A neutral Ti vacancy in CaTi3N4 (I4/mmm) (Ti-rich) was studied in ML-r²SCAN, where its change in total magnetic moment equals 0.00 Bohr magnetons.
A substitutional Ho impurity at the Cd site in ordered CdTe0.2S0.8 (No. 119) (in the growth that favours it most) was studied in ML-r²SCAN+rVV10 with HSE06 band edges (remark: further charges may be stable), where its defect formation energy ΔH_D,q (q = 0, E_F = E_V) equals 1.41 eV.
Within ML-r²SCAN, Mn4ScLaSi4 (No. 123) is found to have a shear wave velocity of 3.69 km s⁻¹.
Within ML-r²SCAN+rVV10, NbTl2Br4O2 (No. 139) is found to have a hole mass parallel to the c-axis of 1.54 m0.